Estimates, from a fitted model

Columns: ML-estimated band gap energy [electron-volts]; ML-estimated static relative permittivity; ML-estimated atomic volume [Å^3]
Na0.6Li0.4InO2: 3.9, 12.3, 11.64
CdHg4Si6Se6Br4N6: 2.5, 10.9, 22.7
In1.88Lu0.12Bi3Se7I: 1.2, 48.6, 28.6
Ag4SnTe4: 0.61, 16.3, 28.7
Pr2HfO5: 4.6, 18.6, 15.28
Cr2SiSnSe6: 0.8, 16.1, 22.8
RbEuH3: 2.2, 10.0, 19.77
MoRe0.001S1.999: 1.8, 12.4, 17.66
K2Nb4Se4O19: 3.6, 26.8, 15.21
CuAl0.1Ti0.9Se2: 0.74, 21.3, 19.81
Dy3Ga0.5Si0.8Sn0.2S7: 2.5, 16.3, 21.0
TiP12O20: 2.9, 7.3, 15.08
Ca2InPO6: 4.8, 13.4, 11.92
ScNb(MnS3)2 (Pm-3m): 1.0, 25.5, 19.02
Ca3S6Mo: 1.9, 11.6, 23.8
RbCo2BiCl2O3: 2.8, 9.4, 20.1
CsNb0.2Ta0.8Se2O7: 4.1, 20.8, 16.96
TbSb2PO8: 4.0, 11.9, 13.56
RbScSe2: 2.4, 13.1, 27.2
KYZnSe3: 2.5, 11.5, 27.2
TiCuN2: 1.0, 32.4, 10.83
Al0.9Ga0.1As0.78Sb0.22: 1.7, 11.2, 24.0
Tl2In2Se0.95Te0.05S3: 2.3, 33.1, 25.9
Sn0.96Co0.04O2: 3.7, 12.7, 11.77
K2Li9Cr6I2Cl31: 2.1, 6.7, 22.8
NaInS1.57Se0.43 (R-3m): 2.8, 14.9, 21.5
KCuNO4: 2.5, 5.9, 14.17
K6In18Sb2As3P15: 0.9, 15.0, 27.3
Hg3InAsSe3 (P21/c): 1.3, 20.1, 27.6
K0.75Cs0.25Cd4Ga5S12: 3.0, 9.5, 23.6
CsNb2S10P: 1.9, 8.5, 25.1
RbErZnO3: 4.4, 12.2, 15.46